ML-r2SCAN+rVV10 predicts that Sn2Sb2O5 (space group Pmm2) has a ΔHf of -1.4 eV atom⁻¹.

ML-r2SCAN meta-GGA gives the (11-1) surface of Pd5Si2 (space group C2/c) a work function of 4.6 eV.

ML-r2SCAN meta-GGA predicts that amorphous cobalt-zirconium-silicon (81 at.% Co, 14 at.% Zr and 5 at.% Si) (remark: a learned potential made the glass; the modulus is about 15% above a fully relaxed glass's) has an elastic modulus (E) of 145 GPa.

ML-r2SCAN meta-GGA gives Pt6SeH2 (space group P4/mmm) a B0 of 194 GPa.

ML-r2SCAN+rVV10 gives Zn6Te2Ru2O9 (space group Cmme) a shear modulus μ of 37 GPa.

an ML model of the study of adsorption in HSE06+D4 (starting from r2SCAN's structures) gives the (11-20) surface of LaAgCdP2 (space group P3m1) an energy change on fluorine adsorption using the HSE06 hybrid functional with Grimme's D4 dispersion of -1.1 eV.

ML-r2SCAN meta-GGA gives Hf3ThN4 (space group Pm-3m) a bulk resistivity at room temperature of 17 micro-ohm cm.

an ML model of a dielectric-dependent hybrid + SOC predicts that BaTiO3/Ba0.5Sr0.5Zr0.25Hf0.75O3 on KTaO3(001) (remark: this method failed a lab check) has an electron barrier from BaTiO3 into Ba0.5Sr0.5Zr0.25Hf0.75O3 of 1.9 eV.

ML-r2SCAN+rVV10 predicts that glassy (Al0.68Sc0.32)2O3 (remark: a learned potential made the glass) has an elastic modulus (E) of 144 GPa.

ML-r2SCAN+rVV10 predicts that glassy Ge-Nb-La-O (cation ratio Ge:Nb:La = 63:21:16) (remark: a learned potential made the glass) has a density of 4.5 g/cc.

ML-r2SCAN meta-GGA gives the (331) surface of LiFeIr2 (space group Fm-3m) a work function of 4.2 eV.

ML-r2SCAN+rVV10 with HSE06 band edges gives Br_{Se} in BaB2Se4 (space group Cc) (remark: further charges may be stable) a (+1/0) charge transition level above the VBM of 2.2 eV.